# Output of a DFT surrogate for possibly hypothetical materials (not calculations)

ML-r2SCAN run on Ni₄Rh₃Cu [I4/mmm], (001) facet finished: adsorption energy of S by r2SCAN = -2.36 eV
ML-RPBE run on YRuGe [P1̄], (1̄11) facet finished: adsorption energy of N by RPBE = -0.86 eV
ML-r2SCAN run on InRu₇ [P6̄m2], (0001) facet finished: adsorption energy of C by r2SCAN = 2.54 eV
ML-r2SCAN run on HfCoSb [F-43m], (110) surface finished: adsorption energy of H by r2SCAN = -1.30 eV
ML-r2SCAN run on Co₂SbAs [P4̄3m], (100) facet finished: adsorption energy of O by r2SCAN = 0.78 eV
ML-RPBE run on Ni₄GaSi [Pmc2₁], (010) facet finished: adsorption energy of O by RPBE = 0.41 eV
an ML model of the study of adsorption in HSE06 (starting from r²SCAN+rVV10's structures) run on Tl2Ag2ZrTe4 [C2/m], (111) surface finished: adsorption energy of O by HSE06 = 0.96 eV
ML-RPBE run on Zr₁₅Ti₅Zn₄Pb₁₂ [Cc], (101) facet finished: adsorption energy of O by RPBE = -2.85 eV
an ML model of the study of adsorption in HSE06 (starting from r²SCAN's structures) run on InAl₂As₃ [Cmc2₁], (110) facet finished: adsorption energy of OH by HSE06 = -0.04 eV
ML-RPBE run on SrHf₄N₅ [I4/m], (110) facet finished: adsorption energy of H by RPBE = -0.50 eV
ML-RPBE run on Nb₂Ni₂Sn [Cmmm], (131) facet finished: adsorption energy of OH by RPBE = -1.31 eV
ML-RPBE run on Hf₃CrN₂ [Cmmm], (010) facet finished: adsorption energy of OH by RPBE = -1.77 eV
an ML model of the study of adsorption in HSE06+D4 (starting from r²SCAN's structures) run on LuRhAu2 [I4/mmm], (101) surface finished: adsorption energy of O by HSE06+D4 = -0.07 eV
ML-RPBE run on Al₃CoSi₃ [C2/m], (201̄) facet finished: adsorption energy of H by RPBE = -0.22 eV
ML-RPBE run on Si₃₉C₄₁ [I4̄], (120) facet finished: adsorption energy of H by RPBE = -1.00 eV
ML-r2SCAN run on rocksalt GdAs, (100) facet finished: adsorption energy of NH2 by r2SCAN = 0.21 eV